Estimates, from a fitted model

Columns: ML-estimated ionization potential [eV]; ML-estimated highest zone-centre phonon frequency [THz]; ML-estimated Debye temperature [K]; ML-estimated band gap [electron-volts]; ML-estimated Young modulus [GPa]
SeH$_2$ 6.62 92.3 170 4.2 11
Na2Sb4PdSe8 5.33 6.91 180 1.0 32
cobalt(III) bromide (space group No. 176) 7.24 8.38 140 1.9 22
CsK$_2$As 1.82 3.77 160 0.9 18
CH$_5$Ge$_2$SnBr$_3$ 6.02 72.5 150 2.7 16
BH$_5$N$_2$SnS$_3$ 6.12 95.6 260 2.7 25
SnBH5Bi2I3 (space group Amm2) 5.30 66.8 120 1.3 17
FeCaSeF 4.92 11.0 290 1.8 90
GaAs$_{0.54}$Sb$_{0.46}$ 5.06 7.79 300 0.79 100
SiMoO4 (space group P213) 6.81 31.5 540 1.9 150
AgScS$_2$ 6.00 10.2 260 2.1 71
osmium tetrabromide 6.43 8.64 120 1.2 20
As$_2$Mg$_3$P$_2$SrZn$_2$ 4.55 10.1 360 1.5 100
Zn$_{1.14}$Sn$_{0.86}$N$_2$ 5.56 20.4 460 1.5 190
Ba$_2$SnP$_2$ 3.26 8.33 230 0.8 60
Ba$_2$EuIn$_2$Sb$_4$ 3.78 5.28 170 0.27 48